Machine-learning estimates, not calculations

1. cubic Y2O3, As(O)-O(i) complex: estimated HSE06 hybrid DFT complex binding energy (Fermi level in the middle of the gap, positive if bound) 1.89 eV
2. h-BN [P63/mmc], Sr on B's site next to interstitial H: ML-estimated HSE06 hybrid DFT (remark: shallow levels aren't counted) double donor level (+1/+2) above E_v 0.06 eV
3. wurtzite BeO, Cu(Be)-P(O) complex: surrogate HSE06 hybrid DFT (remark: shallow levels aren't counted) acceptor level (−1/0) above E_v 3.66 eV
4. ZnGaInO4 [P2/m], Ga(Zn)-Mg(Ga) complex, ordered alloy: ML-HSE06 hybrid DFT complex binding energy ((Ga(Zn)-Mg(Ga))^{•} from Ga(Zn)^{•} + Mg(Ga)^{×}, positive if bound) 0.06 eV